Predictions of a model fitted to DFT for possibly hypothetical materials:

Ca2MgAl6Ga [Fd-3m] by ML-DFT-r2SCAN → room-temperature resistivity 19.5 micro-ohm cm